Estimates for ideal, clean interfaces

1. Te2O5(001) deposited on Na2Te(110): surrogate r2SCAN+rVV10 work per unit area to separate the interface into two free surfaces 0.78 J m-2
2. ScTe(10-13) deposited on PdTe2(0001): surrogate r2SCAN+rVV10 work per unit area to separate the interface into two free surfaces 1.71 J m-2
3. Cu(111) deposited on SrO2(001): surrogate r2SCAN+rVV10 (remark: this method failed a lab check: work of separation) work per unit area to separate the interface into two free surfaces 0.77 J m-2
4. Pb3O4(100) deposited on HgF2(111): surrogate r2SCAN+rVV10 work per unit area to separate the interface into two free surfaces 0.81 J m-2
5. zinc-blende BN(100) deposited on CsCl(100): surrogate r2SCAN+rVV10 work per unit area to separate the interface into two free surfaces 0.41 J m-2
6. CuS2(100) deposited on SrSe(100): surrogate r2SCAN+rVV10 (remark: this method failed a lab check: work of separation) work per unit area to separate the interface into two free surfaces 0.4 J m-2
7. Zr(10-10) deposited on Th(110): surrogate r2SCAN+rVV10 work per unit area to separate the interface into two free surfaces 2.63 J m-2
8. RuAl(100) deposited on KGa3(112): surrogate r2SCAN+rVV10 (remark: this method failed a lab check: work of separation) work per unit area to separate the interface into two free surfaces 3.7 J m-2
9. Cmcm BaPd(010) on Pnma LaAsTe(101): surrogate r2SCAN+rVV10 (remark: this method failed a lab check: work of separation) work per unit area to separate the interface into two free surfaces 0.82 J m-2
10. Ga(100) deposited on Al4C3(0001): surrogate r2SCAN+rVV10 (remark: this method failed a lab check: work of separation) work per unit area to separate the interface into two free surfaces 0.84 J m-2
11. FeNi3(110) deposited on PtGe2(010): surrogate r2SCAN+rVV10 work per unit area to separate the interface into two free surfaces 3.12 J m-2
12. LiCl(100) deposited on TaRuSb(110): surrogate r2SCAN+rVV10 work per unit area to separate the interface into two free surfaces 0.61 J m-2
13. Nb6C5(11-1) deposited on W2C(010): surrogate r2SCAN+rVV10 work per unit area to separate the interface into two free surfaces 4.82 J m-2
14. TiC(100) deposited on Cs2P3(111): surrogate r2SCAN+rVV10 (remark: this method failed a lab check: work of separation) work per unit area to separate the interface into two free surfaces 0.47 J m-2
15. SrHfO3(001) deposited on ZnCr2O4(110): surrogate r2SCAN+rVV10 work per unit area to separate the interface into two free surfaces 3.04 J m-2
16. C2/m AlNbO4(110) on C2221 BaNb2O6(010): surrogate r2SCAN+rVV10 work per unit area to separate the interface into two free surfaces 1.4 J m-2
17. CuPd(110) on MoO2(−101) (tugarinovite structure): surrogate r2SCAN+rVV10 (remark: this method has passed no lab check, and failed one on pairs that react) reversible work per unit area to separate the interface into two free surfaces 1.2 J m-2
18. Bi2O2Te(101) deposited on MgTi2O5(001): surrogate r2SCAN+rVV10 work per unit area to separate the interface into two free surfaces 0.57 J m-2
19. Nb3Te(100) deposited on FeRh(100): surrogate r2SCAN+rVV10 work per unit area to separate the interface into two free surfaces 4.02 J m-2
20. R-3m LaCuO2(01-12) on R-3m KPrO2(0001): surrogate r2SCAN+rVV10 work per unit area to separate the interface into two free surfaces 0.66 J m-2
21. Ni(110) deposited on Ta2Si(101): surrogate r2SCAN+rVV10 work per unit area to separate the interface into two free surfaces 4.6 J m-2
22. Ta(110) on VN(110) (rock salt structure): surrogate r2SCAN+rVV10 (remark: this method has passed no lab check, and failed one on pairs that react) reversible work per unit area to separate the interface into two free surfaces 4.71 J m-2
23. Pt3Sn(111) on an IrO2(110) substrate: surrogate r2SCAN+rVV10 (remark: this method has passed no lab check, and failed one on pairs that react) reversible work per unit area to separate the interface into two free surfaces 2.26 J m-2
24. Nb3Ge(100) deposited on Mg(10-10): surrogate r2SCAN+rVV10 work per unit area to separate the interface into two free surfaces 2.47 J m-2